Estimated by a model fitted to DFT

Compound, Theory, Remark, Work of separation [J/m²]
L12 ScRh3 (100)/cubic Pd3Sn (110) stack, estimated r2SCAN+rVV10, -, 3.4
rhombohedral KSmS2 (0001)/rhombohedral MoS2 (0001) stack, estimated r2SCAN+rVV10, -, 0.3
tetragonal SrGa4 (112)/B2 TbMg (100) stack, estimated r2SCAN+rVV10, -, 2.3
hexagonal MgB2 (10-10)/orthorhombic NiGe (101) stack, estimated r2SCAN+rVV10, -, 3.3
cubic PbS (110)/defect chalcopyrite ZnIn2Te4 (001) stack, estimated r2SCAN+rVV10, -, 0.6
cubic SrHg (111)/cubic ScF3 (110) stack, estimated r2SCAN+rVV10, this method failed a lab check: work of separation, 0.7
TiSi2 (111) (Fddd)/hexagonal Ti (10-10) stack, estimated r2SCAN+rVV10, -, 4
bcc Cr (100)/cubic CuBr (100) stack, estimated r2SCAN+rVV10, this method failed a lab check: work of separation, 1.5
hexagonal HfB2 (0001)/C49 ZrSi2 (010) stack, estimated r2SCAN+rVV10, -, 5.5
orthorhombic PtSi (101)/cubic TaIr3 (110) stack, estimated r2SCAN+rVV10, -, 4.6
hexagonal NiAs (10-10)/cubic ScPd3 (110) stack, estimated r2SCAN+rVV10, -, 2.7
tetragonal Sn (100)/rhombohedral NaTmS2 (10-14) stack, estimated r2SCAN+rVV10, this method failed a lab check: work of separation, 0.6
cubic Nb3Pt (100)/tetragonal SrMoO4 (101) stack, estimated r2SCAN+rVV10, this method failed a lab check: work of separation, 1.3
rhombohedral LiPb (01-12)/rhombohedral Ga2O3 (01-12) stack, estimated r2SCAN+rVV10, this method failed a lab check: work of separation, 1.4
Pm-3m SrMg(100) on F-43m ScPtSb(100), estimated r2SCAN+rVV10, this method failed a lab check: work of separation, 1.7
α-Cr2O3 (01-12)/palmierite-type Sr3V2O8 (0001) stack, estimated r2SCAN+rVV10, -, 1.2
Pm-3m HfIr3(100) on P-421c Pd4Se(001), estimated r2SCAN+rVV10, -, 4.7
Pbcn FeAl3Si2(001) on I4/mmm NbGa3(001), estimated r2SCAN+rVV10, -, 3
ε-Cu15Si4 (110)/cubic Ca3SnO (110) stack, estimated r2SCAN+rVV10, this method failed a lab check: work of separation, 1.9
rock-salt PaN (100)/rhombohedral BaTiF6 (11-20) stack, estimated r2SCAN+rVV10, this method failed a lab check: work of separation, 1.3
hexagonal Ti3Se4 (10-10)/cubic HfO2 (110) stack, estimated r2SCAN+rVV10, this method failed a lab check: work of separation, 1.8
trigonal MgCl2 (0001)/cubic MgSe2 (110) stack, estimated r2SCAN+rVV10, -, 0.2
bcc Ta (110)/rhombohedral GeSb2Te4 (0001) stack, estimated r2SCAN+rVV10, this method failed a lab check: work of separation, 2.4
P63/mmc Be(0001) on Pmc21 InGaN2(100) [wurtzite (11-20)], estimated r2SCAN+rVV10, this method failed a lab check: work of separation, 2.2